Estimated by a model fitted to DFT

ML-predicted r2SCAN+rVV10 predicts that the Rh(110)/NbTe₄(100) interface has a work of separation of 2.41 J/m^2. ML-predicted r2SCAN+rVV10 predicts that the Zr(0001)/HfRu(110) interface has a work of separation of 4.13 J/m^2. ML-predicted r2SCAN+rVV10 predicts that the MgB₂(0001)/PtSi(011) interface has a work of separation of 2.82 J/m^2. ML-predicted r2SCAN+rVV10 predicts that La(001) in contact with LiF(110) (remark: this method failed a lab check: a work of adhesion's change between two substrates) has a work of separation of 0.62 J/m^2. ML-predicted r2SCAN+rVV10 predicts that the NbP(101)/Ho(0001) interface has a work of separation of 3.99 J/m^2. ML-predicted r2SCAN+rVV10 gives the monoclinic MoO₂(010)/TiO₂(100) [P4₂/mnm] interface (remark: this method failed a lab check: work of separation) a work of separation of 1.98 J/m^2. ML-predicted r2SCAN+rVV10 gives the MoB₂(101̄4)/Hf₂N₂S(0001) interface (remark: this method failed a lab check: work of separation) a work of separation of 2 J/m^2. ML-predicted r2SCAN+rVV10 gives Cmcm LaRh(010) on P63/mcm Hf5Ge3(10-10) a work of separation of 2.7 J/m^2.